Estimates, from a fitted model

Columns: ML-estimated volume per atom [Å³]; ML-estimated melting point [K]
K2FeP2H2O6: 13.7 872
Sr3B2N4 (space group No. 52): 16.2 1581
GdSn3S4: 24 1239
Na2TiFeP3S12: 23 876
Cs2Ta6SnCl18: 25 909
Br2Cu5O9Ta2: 14.7 1408
H11CSe3I3O12: 13.5 469
Ag2Ca2S3O12: 13.2 1044